# Output of a DFT surrogate for real and hypothetical materials

amorphous Si85Ni15 oxide
functional: ML-r2SCAN+rVV10
remark: a learned potential made the glass
formation energy per atom (E_form): -2.86 eV per atom